Ca$_{2}$Te$_{3}$O$_{8}$ in P$\bar{1}$, no. 2, interstitial calcium ($\mathrm{Ca_{i}}$) by ML-r2SCAN with HSE06 band edges (remark: further charges may be stable) → (+/0) donor level above the valence band 2.82 eV
TiZr$_{3}$Sr$_{4}$O$_{12}$ in I4mm, no. 107, vacancy-mediated strontium self-diffusion, ion charge: 2, path: the easiest by ML-r2SCAN on a learned potential's paths → activation energy for migration 3.01 eV
orthorhombic Na$_{2}$PtO$_{2}$(001)/orthorhombic SrN$_{6}$(001) interface by ML-r2SCAN+rVV10 with HSE06 band edges → barrier height for holes going from the film to the substrate 2.90 eV
Ba$_{2}$CaP$_{2}$S$_{8}$ in P2$_{1}$/c, no. 14, (100) surface by ML-r2SCAN → VBM depth below vacuum 5.70 eV
Nowotny–Juza MgLiAs, (110) surface by an ML model of the study of adsorption in HSE06 (starting from r2SCAN's structures) → HSE06 ΔE$_{ads}$(H) 0.78 eV
Y2VCoB2 in P1 by ML-r2SCAN+rVV10 → predicted VBM–CBM gap 0.00 eV
cubic LiBr(110)/cubic P(111), fit 4 by ML-r2SCAN+rVV10 (remark: this method failed a lab check) → work of separation 0.42 J/m2
GaP(110) contacted by Y$_{2}$Au by ML-r2SCAN with HSE06 band edges (remark: this method failed a lab check) → n-type Schottky barrier height 1.03 eV
germanium-arsenic-antimony-tellurium-sulfur glass (15 at.% Ge, 16 at.% As, 27 at.% Sb, 10 at.% Te and 32 at.% S) by an ML model of a learned potential → ρ$_{mass}$ 4.54 g/cc
WGeSe in C2/m, no. 12, (131) surface by ML-r2SCAN → surface formation energy 0.48 J/m2
Ag$_{10}$Si$_{4}$O$_{13}$ in P$\bar{1}$, no. 2, carbon substitutional on oxygen ($\mathrm{C_{O}}$) by ML-r2SCAN with HSE06 band edges (remark: further charges may be stable) → (+/0) donor level above the valence band 0.65 eV
TiO$_{2}$ in P4$_{2}$/mnm, no. 136, vacancy-mediated oxygen self-diffusion, ion charge: -2, path: the easiest by ML-r2SCAN on a learned potential's paths → activation energy for migration 1.07 eV
rhombohedral NaInSe$_{2}$(10$\bar{1}$1)/tetragonal SnF$_{4}$(001) interface by ML-r2SCAN+rVV10 with HSE06 band edges → barrier height for holes going from the film to the substrate 5.16 eV
HfZr2S6 in P-31m by ML-GW (G0W0 from r2SCAN) → predicted VBM–CBM gap 2.05 eV
In$_{9}$Au$_{2}$Y$_{3}$ in Immm, no. 71 by ML-r2SCAN → enthalpy of formation -0.45 eV per atom
tetragonal ZrO$_{2}$(100)/tetragonal Ga$_{2}$AsP(100) [zincblende (110)] interface by ML-r2SCAN+rVV10 with HSE06 band edges → barrier height for holes going from the film to the substrate -3.74 eV